Within ML-r2SCAN+rVV10 with HSE06 band edges, the β-silicon nitride-type Si3N4(0001)–Hf(0001) interface is found to have a Schottky barrier Φ_n of 3.32 eV.

the BaO(001)–Pt(001) interface was studied in ML-r2SCAN+rVV10 with HSE06 band edges, where its Schottky barrier Φ_n equals 1.65 eV.

the LiCl(001)–Pb(111) interface was studied in ML-r2SCAN+rVV10 with HSE06 band edges, where its Schottky barrier Φ_n equals 3.66 eV.

the tetragonal zirconia-type ZrO2(001)–Bi(0001) interface was studied in ML-r2SCAN+rVV10 with HSE06 band edges, where its Schottky barrier Φ_n equals 1.27 eV.

Ga(010) on CaO(001) (rock salt structure) was studied in ML-r2SCAN+rVV10 with HSE06 band edges, where its Schottky barrier Φ_n equals 2.86 eV.

Within ML-r2SCAN+rVV10 with HSE06 band edges, the YOF(0001)–Zn(0001) interface is found to have a Schottky barrier Φ_n of 2.88 eV.

Within ML-r2SCAN+rVV10 with HSE06 band edges, the CaMoO4(112)–Co(0001) interface is found to have a Schottky barrier Φ_n of 0.75 eV.

Within ML-r2SCAN+rVV10 with HSE06 band edges, Os(0001) on HfSiO4(101) (zircon structure) is found to have a Schottky barrier Φ_n of 3.99 eV.

Within ML-r2SCAN+rVV10 with HSE06 band edges, Au(001) on Sc2O3(110) (bixbyite structure) is found to have a Schottky barrier Φ_n of 3.09 eV.

the BaO(001)–Ru(0001) interface was studied in ML-r2SCAN+rVV10 with HSE06 band edges, where its Schottky barrier Φ_n equals 1.53 eV.

the InTaO4(010)–Tl(0001) interface was studied in ML-r2SCAN+rVV10 with HSE06 band edges, where its Schottky barrier Φ_n equals 1.91 eV.

Within ML-r2SCAN+rVV10 with HSE06 band edges, the CaF2(111)–Pt3Sn(111) interface is found to have a Schottky barrier Φ_n of 4.41 eV.

the MgF2(101)–Nb(110) interface was studied in ML-r2SCAN+rVV10 with HSE06 band edges, where its Schottky barrier Φ_n equals 2.70 eV.

Within ML-r2SCAN+rVV10 with HSE06 band edges, V(110) on ZrO2-ended BaZrO3(001) (cubic perovskite structure) is found to have a Schottky barrier Φ_n of 0.71 eV.

Within ML-r2SCAN+rVV10 with HSE06 band edges, the α-silicon nitride-type Si3N4(10−10)–Re(0001) interface is found to have a Schottky barrier Φ_n of 3.90 eV.

Within ML-r2SCAN+rVV10 with HSE06 band edges, Au(111) on V2O5(001) (shcherbinaite structure) is found to have a Schottky barrier Φ_n of 0.55 eV.